Estimates for ideal, clean interfaces

With ML-estimated r2SCAN+rVV10, we obtain for the delafossite-type PtCoO2(01−12)/CuAu(101) interface (remark: this method has passed no lab check, and failed one on pairs that react) a work of separation of 1.91 J/m². Calculations on MnIr(110) with a CuAu3(110) overlayer with ML-estimated r2SCAN+rVV10 yield a work of separation of 3.6 J/m².